Rough figures, taken from calculations and perturbed at random.

Note on the Cu–vacancy pair moving on the Ti sublattice in hcp titanium (P6$_{3}$/mmc, #194): highest TS energy among impurity hops with approximate r²SCAN is about 0.5 eV.
According to approximate r²SCAN, the highest TS energy among impurity hops for Ru migration by the vacancy mechanism in CoSi2 (Fm-3m, fluorite-type, on Co's site, paired with a vacancy of Co) equals 2.91 eV.
For the highest TS energy among impurity hops for the Ta–vacancy pair moving on the Ge sublattice in rutile germanium dioxide (P4$_{2}$/mnm, #136, -3 charge state), the approximate HSE06 value is about 3.31 eV.
Going by approximate HSE06, the highest TS energy among impurity hops for the Sb–vacancy pair moving on the Ge sublattice in diamond-cubic germanium (Fd-3m, #227, -2 charge state, unpaired electrons: 1) (remark: At the lowest form or the saddle a carrier is only weakly bound, and spreads over much of the supercell; The program warned of excitonic_instability at the lowest form or on the highest hop, so an electronic state may not be the lowest) should be 0.01 eV.
The predicted highest TS energy among impurity hops for Ge migration by the vacancy mechanism in Mo (Im-3m, bcc, on Mo's site, paired with a vacancy of Mo), using approximate r²SCAN, is about 0.08 eV.
Applied to the Nb–vacancy pair moving on the Ir sublattice in fcc iridium (Fm-3m, #225), approximate r²SCAN gives the highest TS energy among impurity hops as 1.85 eV.
